Estimates from a network trained on simulations for materials that may not exist (not calculations)

[ML-r²SCAN] triclinic Ca2Bi2PdCl4F8 [P-1, triclinic]: electron polaron effective mass = 9.2 m_0
[ML-r2SCAN+rVV10 and r2SCAN] triclinic C5H8O5N2 [P-1, triclinic]: electron polaron effective mass = 8.9 m_0
[ML-r2SCAN+rVV10 and r2SCAN] Cs9Ca2Sb6I3Cl28 [Cm]: electron polaron effective mass = 2.00 m_0
[ML-r2SCAN+rVV10 and r2SCAN] Ag2InGaTe2Se2 [C2]: electron polaron effective mass = 0.076 m_0
[ML-r²SCAN] orthorhombic CaS2O5 [Pbcn, orthorhombic]: electron polaron effective mass = 8.8 m_0
[ML-r2SCAN+rVV10 and r2SCAN] hexagonal CsKBa2AsP [P-6m2, hexagonal]: electron polaron effective mass = 0.301 m_0
[ML-r²SCAN] monoclinic C10H7N3O5Zn [Cc, monoclinic]: electron polaron effective mass = 11.4 m_0
[ML-r2SCAN+rVV10 and r2SCAN] orthorhombic CsAlCl4 [Pna2_1, orthorhombic]: electron polaron effective mass = 1.03 m_0
[ML-r²SCAN] MgCa3(CO3)4 [R-3]: electron polaron effective mass = 5.8 m_0
[ML-r2SCAN+rVV10 and r2SCAN] Gd(OH)2Cl [P21/m]: electron polaron effective mass = 8.4 m_0
[ML-r2SCAN+rVV10 and r2SCAN] MgSc2S4 [Fd-3m]: electron polaron effective mass = 0.68 m_0
[ML-r²SCAN] tetragonal KLaGeO4 [P4/nmm, tetragonal]: electron polaron effective mass = 0.91 m_0
[ML-r²SCAN] Al3O3N [R-3m]: electron polaron effective mass = 0.48 m_0
[ML-r2SCAN+rVV10 and r2SCAN] orthorhombic Cs3MgInSn3 [P2_12_12_1, orthorhombic]: electron polaron effective mass = 0.93 m_0
[ML-r2SCAN+rVV10 and r2SCAN] rhombohedral TlHoSe2 [R-3m, rhombohedral]: electron polaron effective mass = 1.29 m_0
[ML-r²SCAN] cubic Si3As4 [P-43m, cubic]: electron polaron effective mass = 0.293 m_0